{"compound": "Y3IrPd2Sn3", "space_group": "P-62m, #189", "method": "ML-DFT-r2SCAN", "B/G": 2.28}
{"compound": "TiIr4In3", "space_group": "P321, #150", "method": "ML-DFT-r2SCAN", "B/G": 2.85}
{"compound": "C15H15Br2V2N3O3", "space_group": "P-1, #2", "method": "ML-r2SCAN+rVV10", "B/G": 2.27}
{"compound": "TlSc(HPO4)2", "space_group": "P21/c, #14", "method": "ML-DFT-r2SCAN", "B/G": 1.78}
{"compound": "Pt2CoZnSi2", "space_group": "P4mm", "method": "ML-DFT-r2SCAN", "B/G": 3.33}
{"compound": "Ti2CoCuPt2Al2", "space_group": "P1, #1", "method": "ML-DFT-r2SCAN", "B/G": 2.60}
{"compound": "BaZnB6Mo3Au5", "space_group": "P3m1", "method": "ML-DFT-r2SCAN", "B/G": 2.47}
{"compound": "SnGeF6", "space_group": "P2/c, #13", "method": "ML-r2SCAN+U", "B/G": 1.68}
{"compound": "BaSr2CrS5", "space_group": "I4/mcm, #140", "method": "ML-r2SCAN+U", "B/G": 1.71}
{"compound": "BaSrTi2Al2Ni2", "space_group": "P-1, #2", "method": "ML-DFT-r2SCAN", "B/G": 1.93}
{"compound": "LiLuSi", "space_group": "F-43m, #216", "method": "ML-DFT-r2SCAN", "B/G": 1.39}
{"compound": "Au2InGa", "space_group": "P21/m", "method": "ML-DFT-r2SCAN", "B/G": 4.27}
{"compound": "DyNiAl2", "space_group": "Pmm2, #25", "method": "ML-DFT-r2SCAN", "B/G": 1.64}
{"compound": "Sn3Sb2Se6", "space_group": "P-3, #147", "method": "ML-r2SCAN+rVV10", "B/G": 2.61}
{"compound": "ScGaCr2O6", "space_group": "R3, #146", "method": "ML-DFT-r2SCAN", "B/G": 2.11}
{"compound": "LaThFe2Co6B12", "space_group": "I4/mmm, #139", "method": "ML-DFT-r2SCAN", "B/G": 1.59}
{"compound": "La2MnZrS6", "space_group": "P21/c, #14", "method": "ML-DFT-r2SCAN", "B/G": 2.24}
{"compound": "Ge18H20P2O4Se2", "space_group": "P-1, #2", "method": "ML-r2SCAN+rVV10", "B/G": 1.75}
{"compound": "La4TePtSeS", "space_group": "I-4, #82", "method": "ML-r2SCAN+rVV10", "B/G": 2.31}
{"compound": "CaRuGe", "space_group": "Imma", "method": "ML-DFT-r2SCAN", "B/G": 1.91}
{"compound": "Ni3Bi2", "space_group": "Ibam, #72", "method": "ML-DFT-r2SCAN", "B/G": 2.59}
{"compound": "YSiCuSn", "space_group": "F-43m, #216", "method": "ML-DFT-r2SCAN", "B/G": 2.43}
{"compound": "FeCoRhNi", "space_group": "Pmmm, #47", "method": "ML-DFT-r2SCAN", "B/G": 2.50}
{"compound": "Ag2B2TeS3", "space_group": "C2, #5", "method": "ML-r2SCAN+rVV10", "B/G": 3.07}
{"compound": "FeNi6Cr", "space_group": "P4/mmm, #123", "method": "ML-DFT-r2SCAN", "B/G": 1.93}
{"compound": "V2Ni5Pt", "space_group": "Amm2", "method": "ML-DFT-r2SCAN", "B/G": 2.39}
{"compound": "LiMnP3O9", "space_group": "P212121", "method": "ML-DFT-r2SCAN", "B/G": 1.89}
{"compound": "Ca2VCo3PbO10", "space_group": "C2/m, #12", "method": "ML-r2SCAN+U", "B/G": 2.25}
{"compound": "BaNbVP2", "space_group": "C2, #5", "method": "ML-r2SCAN+rVV10", "B/G": 2.06}
{"compound": "Ti3Ga2Ge", "space_group": "Cmmm, #65", "method": "ML-DFT-r2SCAN", "B/G": 1.63}
{"compound": "ZnGaSnS4", "space_group": "P3m1, #156", "method": "ML-DFT-r2SCAN", "B/G": 2.22}
{"compound": "HfRhPtAl", "space_group": "I-4m2", "method": "ML-DFT-r2SCAN", "B/G": 2.98}